Formula	Space group	Theory	Remark	Result
Sr₃Zn₂Ga₅AgPtPb₃	Cm	ML-r2SCAN	-	smallest principal Drude plasma energy ħω_p 2.80 eV
CuPd (110) on top of Ti-terminated Mn5Si3-structured pentatitanium trisilicide (0001)	-	ML-r2SCAN+rVV10	this method failed a lab check	metal–substrate work of adhesion Wa (not exceeding 2σ_metal) 3.79 J/m2
MgIr₂Au₉	P4/mmm	ML-r2SCAN	-	max. atomic-sphere spin moment ms 0.59 Bohr magnetons
CaHfZr₂N₄	R3m	ML-r2SCAN	-	ρ0 × λ 15.3 ×10⁻¹⁶ Ω m²
ScZrPtCu	F-43m	ML-r2SCAN	-	incompressibility K 138 GPa
Rb₃Ge₂US₆	I4/m	ML-r2SCAN+rVV10	-	splitting between the top valence band and the next same-spin band 0.051 eV
C₁₁H₁₃NiAs₅O₄	P-1	ML-r2SCAN+rVV10	-	incompressibility K 11 GPa
KAcUO₅	C2/c	ML-r2SCAN shifted to the HSE06 gap	-	birefringence at a wavelength of 589 nm 0.053
Ag₅(AsO₄)Te	P4/nmm	ML-r2SCAN	-	polaron binding energy E_pol (electron) 23 meV
N₁₂H₁₇BiS	P1	ML-r2SCAN+rVV10 shifted to the HSE06 gap	-	linear absorption coefficient (direct transitions, 589 nm) 0.0 per μm
LaAuPb	P6₃/mmc	ML-r2SCAN	-	ε2 at 0.75 eV excluding the intraband (Drude) term 34.0
Sr₂Pd₃PtSb₄	Pmmn	ML-r2SCAN	-	average volume per atom 23.4 Å3/atom